Machine-learning estimates for known or invented materials.

VTe2/1L arsenene junction by ML-r2SCAN+rVV10 → rigid work of separation 0.26 J m⁻²
(010)-oriented MoWS8 surface in #7 by an ML model of the study of adsorption in HSE06 (starting from r2SCAN's structures) → E_ads of CO (HSE06) -0.20 eV
Fe5SiNi5Ge8B in #6 by ML-GGA-PBEsol → rigidity modulus 89 GPa
ThTi2O6 in #62 by ML-HSE06 hybrid DFT → heat of formation -3.46 eV/atom